Values estimated by a neural network (not first-principles results)

According to ML-r2SCAN+rVV10 with HSE06 band edges, a Se_i center in ordered CdTe0.5Se0.5 (space group P3m1, trigonal) (remark: further charges may be stable) has a trap level E_t − E_v (+1/0) of 0.13 eV.